| formula | symmetry | functional | colour parameter L* |
|---|---|---|---|
| NaGa4Sn2Bi4S8 | C2/m | ML-r²SCAN | 66 |
| Sr3Mg4Si3 | I222 | ML-r²SCAN | 76 |
| Fe4InGaC2 | P-6m2 | ML-r²SCAN | 77 |
| Ca2Al3Ga | C2/m | ML-r²SCAN | 81 |